Gd7YO12 (I212121), at 300 K
functional: ML-r2SCAN
phonon thermal conductivity of the isotopically pure crystal: 9.6 W/(m K)

tetragonal Cr1 La1 O6 Sn1 (P4_2nm), 300 K
functional: ML-r2SCAN+U
phonon thermal conductivity of the isotopically pure crystal: 3.03 W/(m K)

orthorhombic Bi2 Ni1 O6 (Pnnm), 300 K
functional: ML-r2SCAN+U
phonon thermal conductivity of the isotopically pure crystal: 12.6 W/(m K)

trigonal Hf5 Pt1 Pu6 S24 (P-31m), temperature: 300
functional: ML-r2SCAN+rVV10
isotope-pure κph at room temperature, averaged over directions (BTE, r2SCAN): 3.5 W/(m K)

hexagonal Na3 Sb1 (P6_3/mmc), 300 K
functional: ML-r2SCAN
phonon thermal conductivity of the isotopically pure crystal: 1.20 W/(m K)

monoclinic As1 La2 Li1 O6 (P2_1/c)
functional: ML-r2SCAN
isotope-pure κph at room temperature, averaged over directions (BTE, r2SCAN): 3.3 W/(m K)

TlYNi2O7 (Imma), at 300 K
functional: ML-r2SCAN+U
phonon thermal conductivity of the isotopically pure crystal: 4.0 W/(m K)

orthorhombic Cs2 Hf1 Li2 Se4 (Cmce)
functional: ML-r2SCAN
isotope-pure κph at room temperature, averaged over directions (BTE, r2SCAN): 0.60 W/(m K)

monoclinic Ca1 Cr1 O7 P2 (P2_1/c), 300 K
functional: ML-r2SCAN+U
phonon thermal conductivity of the isotopically pure crystal: 2.46 W/(m K)

monoclinic Ba1 F7 Ga1 Mn1 (Pm), 300 K
functional: ML-r2SCAN+U
phonon thermal conductivity of the isotopically pure crystal: 1.12 W/(m K)

rhombohedral B4 Cr3 Eu1 O12 (R32), 300 K
functional: ML-r2SCAN+U
phonon thermal conductivity of the isotopically pure crystal: 7.7 W/(m K)

monoclinic Bi7 K3 O18 Te2 (C2/c), 300 K
functional: ML-r2SCAN
phonon thermal conductivity of the isotopically pure crystal: 1.15 W/(m K)

tetragonal Mg4 Mn1 Se1 Te4 (I-4), 300 K
functional: ML-r2SCAN+rVV10
phonon thermal conductivity of the isotopically pure crystal: 8.6 W/(m K)

rhombohedral In2 Lu6 O17 Zn5 (R3), 300 K
functional: ML-r2SCAN
phonon thermal conductivity of the isotopically pure crystal: 5.9 W/(m K)

triclinic Al2 Fr4 Ge2 Hg1 Sb4 Si2 (P-1), temperature: 300
functional: ML-r2SCAN+rVV10
isotope-pure κph at room temperature, averaged over directions (BTE, r2SCAN): 0.40 W/(m K)

rhombohedral Ag6 Mo6 O21 Se1 Sr6 (R-3), 300 K
functional: ML-r2SCAN
phonon thermal conductivity of the isotopically pure crystal: 1.53 W/(m K)

orthorhombic Be1 Cd1 Se2 (Pmc2_1), temperature: 300
functional: ML-r2SCAN
isotope-pure κph at room temperature, averaged over directions (BTE, r2SCAN): 8.3 W/(m K)

monoclinic Ba1 K1 O3 Rh1 (C2/m), 300 K
functional: ML-r2SCAN
phonon thermal conductivity of the isotopically pure crystal: 3.4 W/(m K)

hexagonal As1 Rb1 Zn1 (P6_3/mmc), 300 K
functional: ML-r2SCAN+rVV10
phonon thermal conductivity of the isotopically pure crystal: 4.0 W/(m K)

monoclinic As2 Ge1 O7 (P2_1), 300 K
functional: ML-r2SCAN
phonon thermal conductivity of the isotopically pure crystal: 5.2 W/(m K)

orthorhombic O1 S1 Se4 Sr12 Te6 (Pnn2), 300 K
functional: ML-r2SCAN+rVV10
phonon thermal conductivity of the isotopically pure crystal: 1.88 W/(m K)

rhombohedral K1 S2 Sm1 (R-3m)
functional: ML-r2SCAN
isotope-pure κph at room temperature, averaged over directions (BTE, r2SCAN): 4.4 W/(m K)

tetragonal O2 Sb1 (I4_1/a)
functional: ML-r2SCAN
isotope-pure κph at room temperature, averaged over directions (BTE, r2SCAN): 4.4 W/(m K)

MgNbRuAl (F-43m), temperature: 300
functional: ML-r2SCAN
isotope-pure κph at room temperature, averaged over directions (BTE, r2SCAN): 16.3 W/(m K)